# Predictions of a model fitted to DFT for known or invented materials (not calculations)

Crystal	Symmetry	Case	Theory	Remark	Result
CaBe2(PO4)2(102) surface	P2_1/c, monoclinic	-	ML-DFT-r2SCAN	-	surface energy γ 0.7 J/m²
ZnAlAsS	R3m, rhombohedral	calculated at 300 K	ML-DFT-r2SCAN	-	phonon thermal conductivity of the isotopically pure crystal 19 W/m-K
amorphous Si68Y20Sr12 oxide	-	-	ML-DFT-r2SCAN	a learned potential made the glass	energy of formation -3.2 eV/atom
monoclinic Al2O3(100) grown on hexagonal LaSeF(0001)	-	-	ML-r2SCAN+rVV10	this method failed a lab check	W_sep 0.7 J/m²
LaPd5 on a c-BN(110) substrate	-	-	ML-DFT-r2SCAN	-	interfacial energy 3.2 J/m²
I41/amd TaBO4(100) on Fm-3m BaO(100)	-	-	ML-r2SCAN+rVV10	this method failed a lab check	W_sep 0.6 J/m²
RbPd	Fm-3m, cubic	-	ML-DFT-HSE06	-	estimated energy band gap 0.4 eV
CsAgF6	R-3	-	ML-DFT-r2SCAN	-	ε(0) 5.3
a-ZrO2 with a largely disordered Os3Ca metal gate	-	-	ML-DFT-r2SCAN	a learned potential made the glass	W_sep (unrelaxed) 3.9 J/m²
Gd2NiZrO6	R3, rhombohedral	-	ML-DFT-HSE06	without LO-TO splitting	highest phonon wavenumber at q = 0 (without LO–TO splitting) 674 1/cm
rhombohedral Ag3AsSe3(11-20)/tetragonal CuInSe2(110) heterojunction	-	-	ML-r2SCAN+rVV10 with HSE06 band edges	-	barrier height for holes going from Ag3AsSe3 to CuInSe2 0.3 eV
Cu2TcCl6	R-3	-	ML-r2SCAN+U+rVV10	-	effective mass of electrons 3 m_0
amorphous Si64Ga8Se21S7	-	-	an ML model of a learned potential	-	mass density (ρ) 3.6 g/cm^3
non-crystalline yttrium tellurium zirconium oxide (Te/(Y+Te+Zr) = 0.45, Zr/(Y+Te+Zr) = 0.09)	-	-	ML-DFT-r2SCAN	a learned potential made the glass	εs 17
cubic NaBr(100)/orthorhombic LaOS(110) heterojunction, coincidence cell 2	-	-	ML-r2SCAN+rVV10 with HSE06 band edges	-	barrier height for holes going from NaBr to LaOS -2.8 eV
non-crystalline P-As-Zr-Ag (27 at.% As, 21 at.% Zr and 11 at.% Ag, balance P)	-	-	ML-DFT-r2SCAN	a learned potential made the glass	εs 22